All results below come from a machine-learned surrogate that estimates what the named method would give; none is a calculation or measurement. Some random noise has been added.

The ML-estimated r²SCAN+rVV10 data give the relaxed work of separation for Pt(001) on thortveitite-structured Y₂Si₂O₇(110) with 7.6 atoms/nm² of H where the two meet (remark: this method failed a lab check: a work of adhesion's change between two substrates) as about 0.64 J/m2.
Within ML-estimated HSE06, the complex binding energy for neutral defects (positive means attraction) for a titanium–hydrogen defect pair (Ti_i–H_Ge) in diamond-cubic germanium comes to about 2.55 eV.
ML-estimated HSE06 predicts the incremental interstitial binding energy for the vacancy-dopant cluster Be2V in diamond cubic silicon (Fd-3m) after capturing an interstitial Mn atom (remark: all defects neutral) to be 2.15 eV.
Question: For Te occupying one Si site at the Tl/Si(001) interface (remark: an idealized interface), what is the interface segregation energy in ML-estimated r²SCAN? Answer: about -2.4 eV.
This section concerns the Nb–Ta complex (Nb_{Si}–Ta_{i}) in zinc blende GeSi (F-43m, no. 216, chemically ordered alloy), whose binding energy of the complex (neutral defects, > 0 is attractive) in ML-estimated HSE06 is about 1.81 eV.
Applied to a single Mo interstitial bound to a dopant-vacancy complex of composition Te4V in Si, ML-estimated HSE06 gives the interstitial binding energy (relative to the existing neutral cluster and a distant neutral interstitial, positive if bound) as about 0.1 eV.
